Machine-learning estimates for known or invented materials (not simulated directly):

Crystal  Symmetry  System  Method  Ionisation energy [eV]
triclinic C24H22CoN8O4S2(110)  P-1, #2  from the bulk band edges  ML-r2SCAN+rVV10  5.1
tetragonal Ba4Hf3Se10(001)  I4/mmm, #139  from the bulk band edges  ML-r2SCAN+rVV10  4.3
trigonal SrZnMnF6(11-22)  P312, #149  from the bulk band edges  ML-HSE06  7.0
YMnSbO  P4/nmm  (110) surface, from the bulk band edges  ML-r²SCAN  4.0